| formula | space group | system | method | remark | result |
|---|---|---|---|---|---|
| hexagonal Cu1 Dy3 Ge1 S7 | P6₃, hexagonal | V_Dy[0] defect, Dy-rich growth conditions | ML-r²SCAN | - | ΔEf 8.65 eV |
| Au2GeP3 | P2/c | (111) surface | ML-r²SCAN | - | γ_surf 0.66 J/m² |
| Na in Ir at 900 K | - | - | ML-r²SCAN | - | free energy of solute segregation to grain boundaries -0.88 eV |
| tetragonal Lu1 O4 V1 | I4₁/amd, tetragonal | Oᵢ defect | ML-r2SCAN with HSE06 band edges | further charges may be stable | transition level ε(0/+) measured from the VBM 1.06 eV |
| amorphous Al37Ag27K26Sr10 oxide | - | - | ML-r²SCAN | a learned potential made the glass | static relative permittivity εr 10.1 |
| monoclinic I3 Si1 Y1 | Pc, monoclinic | - | ML-r2SCAN+D4 | - | bulk modulus K 12.4 GPa |
| InₓAl₁₋ₓSb (x = 0.1875)/InₓGa₁₋ₓAs (x = 0.8125) heterojunction, pseudomorphic on InP(001) | - | - | ML-HSE06 + spin-orbit coupling | this method failed a lab check | CBO (In₀.₈₁₂₅Ga₀.₁₈₇₅As − In₀.₁₈₇₅Al₀.₈₁₂₅Sb) -0.97 eV |
| orthorhombic Bi1 Gd1 Ir1 | Pnma, orthorhombic | - | ML-r²SCAN | - | plasma energy ħω_p 3.08 eV |
| NH4AgCl3 | P-4m2 | - | ML-r²SCAN | - | bulk modulus K 28.5 GPa |
| orthorhombic Au4 Si2 Sr1 | Cmmm, orthorhombic | - | ML-r²SCAN | - | estimated energy gap 0.00 eV |
| Sr0.5Ca0.5Zr0.25Ti0.75O3/NaNbO3 on SrTiO3(001) | - | - | an ML model of a dielectric-dependent hybrid + spin-orbit coupling | this method failed a lab check | VBO (Sr₀.₅Ca₀.₅Zr₀.₂₅Ti₀.₇₅O₃ − NaNbO₃) 0.08 eV |
| orthorhombic In3 Sc1 Zr2 | Cmmm, orthorhombic | In interstitial migration, path: the easiest | ML-r2SCAN on a learned potential's paths | - | migration energy 0.30 eV |